Estimates, from a fitted model

For each compound: ML-estimated enthalpy of formation [eV/atom]; ML-estimated highest optical phonon frequency [cm^-1]; ML-estimated Debye temperature Θ_D [K]; ML-estimated total thermal conductivity [W/m·K]
Nb0.97Lu0.03N1.06 = -1.19, 602, 460, 36.5
LiNi = -0.05, 454, 400, 98
Cs2KYGd3Cl15 = -2.56, 285, 180, 0.86
Ge3Bi2Se6 = -0.37, 221, 190, 0.75
In2P4O13 = -2.39, 1262, 460, 5.1
ordered K0.5Na0.5S = -1.08, 433, 270, 1.24
NaAl3 = -0.04, 335, 420, 61
SrSb = -1.07, 170, 210, 1.82
K2PdI6 [P21/c] = -0.84, 201, 110, 0.68
Pr2S2O = -2.96, 420, 290, 2.09
NaZnI3 = -1.02, 209, 120, 0.52
SrInAg2 [Fm-3m] = -0.32, 149, 180, 28.1
Cs2KLaCl6 = -2.47, 260, 160, 0.72
K2TiRh2C6O9 = -1.36, 1701, 290, 2.56
BaNi2 = -0.06, 242, 180, 11.0
Ag7SbO6 = -0.53, 580, 200, 0.99